Estimated by a model fitted to DFT

formula	space group	case	theory	result
A-La2O3	-	hafnium–indium defect pair (Hf_La–In_La)	estimated HSE06	binding energy (positive if they attract) (between neutral defects) 0.39 eV
monoclinic HfO2	-	lanthanum–molybdenum defect pair (La_Hf–Mo_Hf)	surrogate HSE06	binding energy (positive if they attract) (between neutral defects) 2.89 eV
HfSiO4	I41/amd, no. 141	carbon–magnesium defect pair (C_Hf–Mg_Si)	ML-HSE06	binding energy (positive if they attract) (C_Hf(0) + Mg_Si(0) → C_Hf–Mg_Si(0)) 2.18 eV
cubic Y2O3	Ia-3, no. 206	carbon–fluorine defect pair (C_i–F_i)	estimated HSE06	binding energy (positive if they attract) (C_i(-2) + F_i(-1) → C_i–F_i(-3)) -0.22 eV
beta-Si3N4	-	silver–magnesium defect pair (Ag_Si–Mg_Si)	ML-HSE06	binding energy (positive if they attract) (between neutral defects) 1.19 eV
AlN	-	gallium–phosphorus defect pair (Ga_Al–P_Al)	surrogate HSE06	binding energy (positive if they attract) (between neutral defects) 0.12 eV
wurtzite GaN	P63mc	Cl on N's site next to interstitial Be	ML-HSE06	binding energy (positive if they attract) (Cl_N(0) + Be_i(+2) + 2 e⁻ → Cl_N–Be_i(0)) 0.58 eV
MgO	-	niobium–hydrogen defect pair (Nb_Mg–H_i)	ML-HSE06	binding energy (positive if they attract) (Fermi level at mid-gap) -0.37 eV
ordered Hf0.5Zr0.5O2	Pc, no. 7	iron–sodium defect pair (Fe_Zr–Na_i), modeled as an ordered alloy	surrogate HSE06	binding energy (positive if they attract) (Fe_Zr(0) + Na_i(+1) → Fe_Zr–Na_i(+1)) 0.39 eV
α-Al2O3	-	germanium–tantalum defect pair (Ge_Al–Ta_Al)	ML-estimated HSE06	binding energy (positive if they attract) (between neutral defects) 2.03 eV
zircon-type ZrSiO4	-	indium–nitrogen defect pair (In_Si–N_O)	ML-predicted HSE06	binding energy (positive if they attract) (In_Si(-1) + N_O(0) → In_Si–N_O(-1)) 0.14 eV
ZnO	-	arsenic–chromium defect pair (As_O–Cr_i)	surrogate HSE06	binding energy (positive if they attract) (Fermi level at the valence band's top) -0.38 eV